Approximate values: calculated results with some random noise added.

The unrelaxed W_sep that approximate r2SCAN+rVV10 assigns to monolayer antimonene on PdTe2 is about 0.31 J m⁻².
For largely disordered Hf3Pt on amorphous ZrO2 (remark: a learned potential made the glass), approximate r²SCAN gives the rigid work of separation as about 4.39 J m⁻².
For crystalline Ru3Nb/a-ZrO2, with 4.5 O/nm² at the interface (remark: a learned potential made the glass), approximate r²SCAN gives the rigid work of separation as about 3.0 J m⁻².
The entry for monolayer ZrS3 on Ru(10-10) (remark: the sheet didn't stay whole) records the approximate r2SCAN+rVV10 unrelaxed W_sep as 4.2 J m⁻².
For Fe3Lu/a-SiO2 (remark: a learned potential made the glass), we find the approximate r²SCAN rigid work of separation to be about 3.0 J m⁻².
For the Ga(010)/single-layer PtSe2 junction, the unrelaxed W_sep expected from approximate r2SCAN+rVV10 is about 1.0 J m⁻².
Here the rigid work of separation for largely disordered Ni3Cd/a-Al2O3, with 2 O/nm² at the interface (remark: a learned potential made the glass) is given by approximate r²SCAN as about 2.41 J m⁻².
This section concerns the Pb(100)/single-layer WS2 junction, whose unrelaxed W_sep in approximate r2SCAN+rVV10 is 0.3 J m⁻².
